- AlGa<sub>2</sub>Sb<sub>3</sub> in I-4m2: ML-r2SCAN+rVV10 longitudinal sound speed 4.46 km/s
- HfTeS in P3m1: ML-r2SCAN+rVV10 (remark: probably metallic, and in good metals electrons carry most of the heat) minimum lattice thermal conductivity 0.411 W/(m K)
- Au<sub>2</sub>ZnY in C2/c: ML-r²SCAN colour CIELAB (L*) 81.5
- In<sub>2</sub>AsP(001) covered by Ta<sub>2</sub>Co: ML-r2SCAN with HSE06 band edges (remark: this method failed a lab check) hole barrier 0.70 eV
- Ga<sub>2</sub>ZnNi<sub>5</sub> in R-3c: ML-r²SCAN lowest plasma frequency 3.80 eV
- Al<sub>2</sub>GaPd<sub>4</sub>Mg in R-3m: ML-r²SCAN hydrostatic bulk modulus 148 GPa
- Pd<sub>5</sub>AgRh<sub>6</sub> in Immm: ML-r²SCAN least unscreened plasma energy over polarisations 4.39 eV
- Rh<sub>5</sub>Pt<sub>2</sub>Co<sub>3</sub>Y<sub>5</sub> in Pm: ML-vdW-DF-cx size of the spin polarisation at Fermi level 17.1 %